* AtDy2GdLaO5 in P-1: ML-HSE (remark: 4f levels left out) estimated band gap 0.99 eV
* C11H10F3IN2O3S in P-1: ML-HSE estimated band gap 4.15 eV
* BiGdHf2O7 in Cc: ML-HSE estimated band gap 4.88 eV
* CaClGeS in P-3m1: ML-HSE estimated band gap 0.55 eV
* Cs2HgS2 in I4/mmm: ML-HSE estimated band gap 3.22 eV
* K2NiS4V in Fddd: ML-HSE estimated band gap 1.83 eV
* AlCdP2Rb in P2/m: ML-HSE estimated band gap 1.79 eV
* B3OSc2 in R-3m: ML-HSE estimated band gap 0.00 eV
* BeSc8Se3Te4 in R-3m: ML-HSE estimated band gap 0.00 eV
* K2NiO4Ti in Pca21: ML-HSE estimated band gap 4.31 eV
* B10BrH15O2Se5 in P-1: ML-HSE estimated band gap 4.44 eV
* CuAl2S4 in P-42m: ML-HSE estimated band gap 0.00 eV
* Fe3GaO6 in P1: ML-HSE estimated band gap 3.13 eV
* C9H12IN3Mg3Cu in P-1: ML-HSE estimated band gap 3.45 eV
* GaN2SnTa2Zr2 in Immm: ML-HSE estimated band gap 0.00 eV
* Al2MoO6 in Pbcm: ML-HSE estimated band gap 2.99 eV
* Rb2NaSe3As in R3m: ML-HSE estimated band gap 2.20 eV
* MnNbO2S2Zn in Pmn21: ML-HSE estimated band gap 1.48 eV
* RbIn(TeO3)2 in P63mc: ML-GW (G0W0@r2SCAN) estimated band gap 5.70 eV
* O9RaSi4 in P21: ML-PBE0 estimated band gap 7.21 eV
* BeCdTe2 in Pmn21: ML-HSE estimated band gap 2.23 eV
* B2CdLuS6 in R-3: ML-HSE estimated band gap 0.00 eV
* H2NNaO3Se in Cc: ML-HSE estimated band gap 5.76 eV
* K3Se2TaTe2 in Fmm2: ML-HSE estimated band gap 2.24 eV
* MgHf(PO4)2 in C2/m: an ML model of an optimally tuned hybrid with spin-orbit coupling estimated band gap 7.97 eV
* SrPb2In2O8 in P21/m: ML-G0W0 with spin-orbit coupling estimated band gap 2.22 eV
* CuLaS3Sn in Pnma: ML-HSE estimated band gap 1.90 eV
* Li2Sr4OF8 in P4/mmm: ML-HSE estimated band gap 4.76 eV
* RbK2TaSe4 in I-42m: ML-HSE estimated band gap 2.92 eV
* Mn2Tl2Mo3WO16 in Cmc21: ML-HSE estimated band gap 2.65 eV
* Zn3WO6 in P-421m: ML-HSE estimated band gap 3.60 eV
* Mg16Si7Ge in Fm-3m: ML-GW (G0W0@HSE06) estimated band gap 0.73 eV